Rough figures, taken from calculations and perturbed at random.

For the binding energy (positive if they attract) (between neutral defects) of the Sn_{Ge}–P_{Si} complex in zinc blende Si₀.₅Ge₀.₅ (alloy in an ordered configuration) (remark: P_Si–Sn_Ge(+1) can rearrange into a lower defect; P_Si(+1) can rearrange into a lower defect; Sn_Ge(0) can rearrange into a lower defect), approximate HSE06 yields about -0.16 eV.
Approximate HSE06 | the Ti_{Mo}–Cl_{S} complex in molybdenite (MoS₂) (P6₃/mmc) | binding energy (positive if they attract) (between neutral defects) | about 2.12 eV
Here the binding energy (positive if they attract) (between neutral defects) for the Zn_{Ga}–Sn_{Ga} complex in wurtzite GaN is given by approximate HSE06 as about 3.14 eV.
Modelling the Hᵢ–Cl_{C} complex in 4H-SiC (P6₃mc) with approximate HSE06, one finds that the binding energy (positive if they attract) (between neutral defects) is 3.2 eV.
As for the F_{O}–Al_{Ga} complex in InGaZnO₄ (P2/m, alloy in an ordered configuration), the binding energy (positive if they attract) (between neutral defects) with approximate HSE06 comes out at -0.3 eV.
The value we adopt for the approximate HSE06 binding energy (positive if they attract) (between neutral defects) of the Hᵢ–Vac_{F} complex in fluorite CaF₂ (remark: the atom fills the vacancy) is 4.6 eV.
With the approximate HSE06 functional, the binding energy (positive if they attract) (between neutral defects) for the O_{N}–Be_{B} complex in hexagonal BN works out to about 6.7 eV.
Next is the N_{O}–Mg_{Al} complex in theta-Al₂O₃, where approximate HSE06 puts the binding energy (positive if they attract) (between neutral defects) at 1.37 eV.
We consider the Hᵢ–Sc_{Ti} complex in antiferrodistortive SrTiO₃ (remark: sensitive to the host's soft mode; the perfect host can distort, which the reference lacks), for which the approximate HSE06 binding energy (positive if they attract) (between neutral defects) is 2.48 eV.
In the approximate HSE06 description of the Ti_{In}–Mg_{In} complex in cubic In₂O₃, the binding energy (positive if they attract) (between neutral defects) is 2.14 eV.
For the Hᵢ–Si_{In} complex in zinc blende InP (F4̄3m), approximate HSE06 gives the binding energy (positive if they attract) (between neutral defects) as about 1.16 eV.
If approximate HSE06 is used for the N_{Ge}–C_{Ge} complex in diamond-cubic Ge (Fd3̄m), the resulting binding energy (positive if they attract) (between neutral defects) is 0.24 eV.
Note on the Ge_{In}–C_{O} complex in bixbyite In₂O₃ (Ia3̄): binding energy (positive if they attract) (between neutral defects) with approximate HSE06 is 0.69 eV.
With the approximate HSE06 functional, the binding energy (positive if they attract) (between neutral defects) for the Vac_{O}–C_{O} complex in alpha-Al₂O₃ works out to about 1.74 eV.
Property: binding energy (positive if they attract) (between neutral defects); system: the Sc_{Zr}–C_{O} complex in monoclinic ZrO₂ (P2₁/c); approximate HSE06 value: about 3.0 eV.
For O on S's site next to Se on S's site in 2H-MoS2 (P63/mmc), we find the approximate HSE06 binding energy (positive if they attract) (between neutral defects) to be 0.1 eV.
In the approximate HSE06 description of the Zr_{Hf}–La_{Hf} complex in monoclinic HfO₂ (P2₁/c), the binding energy (positive if they attract) (between neutral defects) is about 0.1 eV.
Note on Mg on In's site next to Mo on In's site in bixbyite In2O3 (Ia-3): binding energy (positive if they attract) (between neutral defects) with approximate HSE06 is about 2.3 eV.
